Learned estimates of DFT results for known or invented materials (not calculations):

tricopper antimonide (No. 59) was studied in ML-DFT-PBEsol, where its shear modulus equals 28.0 GPa.

La5IrGa2 (No. 55) was studied in ML-DFT-r2SCAN, where its shear modulus equals 17.3 GPa.

V_Ni^{0} in Ni2SnAs (No. 59) (nickel chemical potential at its upper limit) was studied in ML-DFT-r2SCAN, where its formation energy equals 0.73 eV.

glassy 69.5Nb2O5·30.5PbO was studied in ML-DFT-r2SCAN (remark: a learned potential made the glass), where its static dielectric constant equals 24.1.

Within ML-DFT-r2SCAN, Sc4GeB4Bi (No. 160) is found to have an electron-phonon resistivity at 300 K of 23.5 micro-ohm cm.

Cl on F's site in CaF2 (Fm-3m) (in the growth that favours it most) was studied in ML-r2SCAN with HSE06 band edges (remark: further charges may be stable), where its formation energy (EF = Eg/2) equals 1.56 eV.

A dilute Co solute in carbon (No. 194) was studied in ML-r2SCAN+rVV10, where its E_sol relative to the pure solute element equals 5.32 eV.

Ra2MnTe4 (No. 227) was studied in ML-r2SCAN+rVV10, where its shear modulus equals 6.8 GPa.

BaMn(SeO4)2 (No. 12) was studied in ML-DFT-HSE06, where its predicted energy band gap equals 3.94 eV.

amorphous Zr0.6Ti0.4O2 on Si was studied in ML-r2SCAN with hybrid band edges (remark: a learned potential made the glass; this method failed a lab check), where its electron injection barrier equals 0.53 eV.

Within ML-r2SCAN+rVV10 with HSE06 band edges, a tetragonal Cu2ZnGeSe4(001)/hexagonal WS2(0001) stack is found to have an Ev(film) - Ev(substrate) of 0.59 eV.

amorphous Si71P15Ge14 oxide was studied in ML-DFT-r2SCAN (remark: a learned potential made the glass), where its static dielectric constant equals 4.19.